Machine-learning estimates, not calculations

## α-quartz SiO2, Mg_Si-Y_Si pair
ML-predicted HSE06 results
binding energy at E_F = the conduction band's bottom: -1.79 eV

## bulk 2H-MoS2, B_Mo-W_Mo pair
ML-estimated HSE06 results
defect-pair binding energy for B_Mo(0) + W_Mo(0) → B_Mo–W_Mo(0): -0.03 eV

## cubic ZnTe, single H interstitial next to substitutional Zr on the Zn site
ML-estimated HSE06 results
binding energy (positive if they attract) (Zr_Zn(+2) + H_i(+1) → Zr_Zn–H_i(+3)): -0.46 eV

## TiN, Nb_N-V_N pair, rock-salt
ML-predicted r2SCAN results
diffusion barrier: 3.74 eV

## monoclinic HfO2, first-neighbour pair formed by the B-on-Hf substitution and a single Y atom replacing Hf
estimated HSE06 results
energy gain upon B_Hf(-2) + Y_Hf(-1) → B_Hf–Y_Hf(-3): -0.09 eV

## HfZrO4 in Pc, N at an interstitial site with a single Zr vacancy as its nearest neighbour, an ordered alloy
ML-predicted HSE06 results
remark: shallow levels aren't counted
ε(-3/-5) above the valence band maximum: 3.84 eV

## alpha-Al2O3 in R-3c, Li_i interstitial beside Mg substituting for Al
surrogate HSE06 results
binding energy (positive if they attract) (Mg_Al(-1) + Li_i(+1) → Mg_Al–Li_i(0)): 0.59 eV

## Si2N2O, Ag in interstitial configuration, q = +2, orthorhombic
ML-r2SCAN results
migration barrier: 0.65 eV

## rutile TiO2, 1NN complex of substitutional Ge on the Ti site with the Mg_Ti substitutional defect
ML-HSE06 results
remark: shallow levels aren't counted
position of the 0/-2 level above the VBM: 0.5 eV

## β-Si3N4, nearest-neighbor pair of interstitial manganese and boron at a silicon site
ML-HSE06 results
remark: shallow levels aren't counted
+2/+1 level relative to the VBM: 0.88 eV

## zinc-blende ZnSe in F-43m, 1NN complex of one Si atom in place of a host Zn atom with a single Zr atom replacing Zn
ML-predicted HSE06 results
defect-pair binding energy for Si_Zn(+2) + Zr_Zn(0) → Si_Zn–Zr_Zn(+2): 0.3 eV

## beta-Ga2O3 in C2/m, single P atom replacing Ga as a nearest neighbour of the Na_i defect
ML-predicted HSE06 results
reaction energy gain for P_Ga(0) + Na_i(+1) → P_Ga–Na_i(+1): 0.38 eV